an ML model of the study of a defect (r2SCAN+rVV10, against HSE06's band edges) gives a F_Te center in In2TeS4 (space group I4/m) (remark: further charges may be stable) a ΔEf of the defect at midgap under optimal growth conditions for its formation of 1.18 eV.
an ML model of the study of a defect (r2SCAN+rVV10, against HSE06's band edges) gives a Te_P center in BPH (space group P-3m1) (remark: further charges may be stable) a ΔEf of the defect at midgap under optimal growth conditions for its formation of 1.69 eV.
an ML model of the study of a defect (r2SCAN, against HSE06's band edges) gives a Sb_S center in Li4MgZn2S5 (space group P-4m2) (remark: further charges may be stable) a ΔEf of the defect at midgap under optimal growth conditions for its formation of 1.76 eV.
ML-r2SCAN+rVV10 with HSE06 band edges gives a Co_Cd center in Cd4TeSe3 (space group P-43m) (in the growth that favours it most) (remark: further charges may be stable) a defect formation energy at mid-gap of 0.34 eV.
an ML model of the study of a defect (r2SCAN, against HSE06's band edges) predicts that a Pt_Sn center in MgSnO3 (space group R-3) (remark: further charges may be stable) has a ΔEf of the defect at midgap under optimal growth conditions for its formation of 0.34 eV.
ML-r2SCAN with HSE06 band edges predicts that Li on Ca's site in Ca3Al2P4 (space group C2/c) (in the growth that favours it most) (remark: further charges may be stable) has a defect formation energy at mid-gap of 0.30 eV.
an ML model of the study of a defect (r2SCAN, against HSE06's band edges) gives interstitial H in Ba2CdN2 (space group I4/mmm) (remark: further charges may be stable) a ΔEf of the defect at midgap under optimal growth conditions for its formation of 0.05 eV.
ML-r2SCAN with HSE06 band edges predicts that Mn on Zn's site in Cu2ZnSnTe3Se (space group Cm) (in the growth that favours it most) (remark: further charges may be stable) has a defect formation energy at mid-gap of 0.05 eV.
ML-r2SCAN with HSE06 band edges predicts that a La_Sr center in Sr2In2O5 (space group C2/m) (in the growth that favours it most) (remark: further charges may be stable) has a defect formation energy at mid-gap of -0.85 eV.
an ML model of the study of a defect (r2SCAN+rVV10, against HSE06's band edges) gives a H_i center in Cd6Si6Sb2As9P (space group Pmmm) (remark: further charges may be stable) a ΔEf of the defect at midgap under optimal growth conditions for its formation of 1.40 eV.
an ML model of the study of a defect (r2SCAN+rVV10, against HSE06's band edges, with one trapped carrier's self-interaction removed) predicts that Fe on Cd's site in MgCd2ZnSe4 (space group I-4) (remark: further charges may be stable) has a ΔEf of the defect at midgap under optimal growth conditions for its formation of 0.28 eV.
an ML model of the study of a defect (r2SCAN, against HSE06's band edges) gives interstitial P in BaO (space group Fm-3m) (remark: further charges may be stable) a ΔEf of the defect at midgap under optimal growth conditions for its formation of 0.80 eV.